Machine-learning estimates, not calculations

wurtzite ZnO in P63mc, beryllium atom at an interstitial site beside chlorine at an oxygen site by surrogate HSE06 (remark: shallow levels aren't counted) => (+3/+1) level measured from the valence band maximum 2.32 eV
wurtzite GaN, P atom occupying a N site next to Zr on the Ga site by surrogate HSE06 => binding energy (attraction positive) for P_N(0) + Zr_Ga(+1) → P_N–Zr_Ga(+1) -0.21 eV
4H-SiC, B_Si-Na_Si complex by surrogate HSE06 => binding energy (positive if they attract) (B_Si(-1) + Na_Si(+1) → B_Si–Na_Si(0)) 1.31 eV
β-Ga2O3, Cu on Ga's site next to Zr on Ga's site by estimated HSE06 (remark: shallow levels aren't counted) => 0/-1 level below the conduction band minimum 1.8 eV